Rough figures, taken from calculations and perturbed at random

Crystal  Space group  System  Method  Result
hafnium silicate (HfSiO₄)  I4₁/amd, tetragonal  interstitial Fe (Feᵢ) diffusion, zircon-type, q=0, unpaired electrons: 2  approximate r2SCAN meta-GGA  migration barrier (along [0 0 1]) 0.78 eV
silver (Ag)  Fm3̄m, cubic  diffusion of the Si_Ag-v_Ag complex, fcc  approximate r2SCAN meta-GGA  migration barrier (in all three dimensions) 0.65 eV
AlAs  F-43m  P migration by the interstitial mechanism, zinc-blende, charge +1  approximate r2SCAN meta-GGA  migration barrier (in all three dimensions) 0.49 eV